Mn₃CaCl₈ in R3̄m | ML-r2SCAN+U+rVV10 shifted to the HSE06 gap | RI at 589 nm (polarization ⊥ c) 1.8
ordered Al₀.₈In₀.₂Sb₀.₈P₀.₂ in Cc | ML-r2SCAN | non-SOC r2SCAN band gap 1.3 eV
Rb3CdH5 in I4/mcm | ML-r2SCAN | estimated direct-gap volume deformation potential aV 1.0 eV
TbTe in P4/nmm | ML-r2SCAN+rVV10 | smallest principal plasma frequency 2.9 eV